Estimates, from a fitted model

Columns: ML-estimated formation enthalpy [eV/atom]; ML-estimated average volume per atom [Å³]
LaAl0.41Ni4.59 -0.31 14.58
Mg4Sb3 -0.47 26.5
TiNi3S2O11 -1.7 11.18
LiClO3 (space group P213, #198) -0.77 12.68
PdBr4 -0.26 28.5
Ca0.98Sr0.02CO3 (space group Pnma, #62) -2.5 11.77
Pt7Br16 -0.32 27.2
Li2S4C2 -0.52 17.19
Ga2O2(SeO3) -1.7 12.72
Sr(BrO3)2 (space group Pa-3) -0.8 16.24
Cs8SiSe6 -1.3 41.1
Zr0.04Ti2.96N1.29 -1.3 12.93
Sm2H2As2 (space group C2/m, #12) -1.1 17.81
PdIr 0.07 14.26
Bi2Ag2Se3Br2 -0.41 26.9
ZnH2 (space group Ibam, #72) 0.04 11.04
MnNi13 -0.05 11.09
KBrCl2 -1.2 30.3
Ca2SiS4 -1.8 24.0
Al2O -1.7 12.81
Pr0.99La0.01TaO4 -3.5 13.38
CaGeH3Cl3O15 -0.74 12.15
CaPd -0.66 21.8
Bi14Ir3 (space group Fddd, #70) -0.03 29.1